Estimates, from a fitted model

For each compound: ML-estimated bulk modulus B [gigapascals]; ML-estimated thermal conductivity k [W/mK]
SrCoCl6 is 21.6 0.9
Nb2O3 is 179 6.0
LuZn2 is 77 27
Tm2Ta2O7 is 185 2.3
NbAlNi0.9CPd0.1 is 181 21
La3InO6 is 126 3.4
Si4Rh5 is 208 17
GdNi2Ga2N is 141 18
CsFe4Sb12 is 81 1.8
DyAlIn is 70 18
Mg3Ti6Sb2Se18 is 37.8 0.9
Ti4Ru2O is 230 5.1
HgN2 is 25.9 2.8
CoAu2 is 168 51
PrZrBI3 is 30.4 1.0
Sc3BS6 is 78 2.7